Learned estimates of DFT results for known or invented materials (not calculations)

When Ge on As's site in Ta4Co5As5 in I-4 is calculated with ML-HSE06 (remark: further charges may be stable), the trap level Et − Ev (+1/0) is 0.69 eV.
We ran ML-r²SCAN+rVV10 with HSE06 band edges on a S antisite on the Mg site (S_Mg) in Mg3Se2S in #9 (remark: further charges may be stable) and found that its trap level Et − Ev (+1/0) is 0.97 eV.
We ran ML-r²SCAN+rVV10 with HSE06 band edges on In on Cd's site in Cd3Se2S in Cc (remark: further charges may be stable) and found that its trap level Et − Ev (+1/0) is 1.67 eV.
We ran ML-DD-RSH-CAM on Dy at the Cd position (Dy_Cd) in AgCuCdSiSe4 in #82 (remark: further charges may be stable; 4f levels left out) and found that its trap level Et − Ev (+1/0) is 1.78 eV.
When Sr at the Ag position (Sr_Ag) in Ag2CdSiSe2S2 in #5 is calculated with ML-HSE06 (remark: further charges may be stable), the trap level Et − Ev (+1/0) is 1.74 eV.
We ran ML-HSE06 on a Sb vacancy (V_Sb) in Sc2Ni2BiSb in #6 (remark: further charges may be stable) and found that its trap level Et − Ev (+1/0) is 0.16 eV.
When an O vacancy (V_O) in KBa2IO6 in #160 is calculated with ML-DD-RSH-CAM (remark: further charges may be stable), the trap level Et − Ev (+1/0) is 3.25 eV.
When F at the O position (F_O) in Li2Pt(IO3)6 in #143 is calculated with ML-r²SCAN with HSE06 band edges (remark: further charges may be stable), the trap level Et − Ev (+1/0) is 2.29 eV.
When a N self-interstitial (N_i) in Bi17O21N3 in #1 is calculated with ML-HSE06 (remark: further charges may be stable), the trap level Et − Ev (+1/0) is 1.15 eV.
When Cr at the Zn position (Cr_Zn) in zinc indate in #227 is calculated with ML-r²SCAN with HSE06 band edges (remark: further charges may be stable), the trap level Et − Ev (+1/0) is 2.81 eV.
When an O antisite on the Nd site (O_Nd) in Nd3ScO6 in #148 is calculated with ML-r²SCAN with HSE06 band edges (remark: further charges may be stable; 4f levels left out), the trap level Et − Ev (+1/0) is 1.33 eV.
When a Sn self-interstitial (Sn_i) in dicalcium stannide in #62 is calculated with ML-r²SCAN with HSE06 band edges (remark: further charges may be stable), the trap level Et − Ev (+1/0) is 0.10 eV.
When Cl on O's site in BaGa4O7 in Pmn21 is calculated with ML-HSE06 (remark: further charges may be stable), the trap level Et − Ev (+1/0) is 4.38 eV.
We ran ML-HSE06 on F at the S position (F_S) in hexaindium heptasulfide in #11 (remark: further charges may be stable) and found that its trap level Et − Ev (+1/0) is 0.75 eV.
When Cl at the O position (Cl_O) in CdZnO2 in #33 is calculated with ML-r²SCAN with HSE06 band edges (remark: further charges may be stable), the trap level Et − Ev (+1/0) is 1.57 eV.
When a Si vacancy (V_Si) in Ca2Si2N3P in #173 is calculated with ML-r²SCAN with HSE06 band edges (remark: further charges may be stable), the trap level Et − Ev (+1/0) is 1.20 eV.
We ran ML-HSE06 on S at the O position (S_O) in strontium indate in #14 (remark: further charges may be stable) and found that its trap level Et − Ev (+1/0) is 1.03 eV.
We ran ML-r²SCAN with HSE06 band edges on Cu at the Mg position (Cu_Mg) in SrLaMgTaO6 in #7 (remark: further charges may be stable) and found that its trap level Et − Ev (+1/0) is 1.64 eV.
We ran ML-DD-RSH-CAM on Ti at the Al position (Ti_Al) in pyrope (Mg3Al2Si3O12) (remark: further charges may be stable) and found that its trap level Et − Ev (+1/0) is 5.25 eV.
We ran ML-r²SCAN+rVV10 with HSE06 band edges on a Se antisite on the Pb site (Se_Pb) in CsPbBSe3 in #194 (remark: further charges may be stable) and found that its trap level Et − Ev (+1/0) is 0.29 eV.
When F on Se's site in SiSe2 in Ibam is calculated with ML-HSE06 (remark: further charges may be stable), the trap level Et − Ev (+1/0) is 1.16 eV.
When Cu at the Sc position (Cu_Sc) in scandium disilicate in #227 is calculated with ML-r²SCAN with HSE06 band edges (remark: further charges may be stable), the trap level Et − Ev (+1/0) is 0.57 eV.
When F at the O position (F_O) in HfZr3O8 in #1 is calculated with ML-r²SCAN with HSE06 band edges (remark: further charges may be stable), the trap level Et − Ev (+1/0) is 5.00 eV.
We ran ML-HSE06 on Ac on Cd's site in AgCd2AlS4 in I-42m (remark: further charges may be stable) and found that its trap level Et − Ev (+1/0) is 2.49 eV.
When N at the O position (N_O) in AlMoO3 in #148 is calculated with ML-r²SCAN with HSE06 band edges (remark: further charges may be stable), the trap level Et − Ev (+1/0) is 0.79 eV.
When an O vacancy (V_O) in RaMgO2 in #62 is calculated with ML-r²SCAN with HSE06 band edges (remark: further charges may be stable), the trap level Et − Ev (+1/0) is 3.41 eV.
We ran ML-r²SCAN with HSE06 band edges on an Al antisite on the S site (Al_S) in copper aluminum disulfide in #122 (remark: further charges may be stable) and found that its trap level Et − Ev (+1/0) is 1.47 eV.
When interstitial Sm in Sm2O2S in P-3m1 is calculated with ML-HSE06 (remark: further charges may be stable; 4f levels left out), the trap level Et − Ev (+1/0) is 3.60 eV.
We ran ML-DD-RSH-CAM on a vanadium self-interstitial in SrHfVO5 in #15 (remark: further charges may be stable) and found that its trap level Et − Ev (+1/0) is 2.76 eV.
We ran ML-r²SCAN with HSE06 band edges on F at the Se position (F_Se) in Y4SeS5 in #12 (remark: further charges may be stable) and found that its trap level Et − Ev (+1/0) is 1.33 eV.
We ran ML-HSE06 on H in an interstitial position (H_i) in Ba3SrZn2W2O12 in #160 (remark: further charges may be stable) and found that its trap level Et − Ev (+1/0) is 3.85 eV.
We ran ML-HSE06 on In on Al's site in K4AlSi3Te12Se3 in C2/m (remark: further charges may be stable) and found that its trap level Et − Ev (+1/0) is 0.09 eV.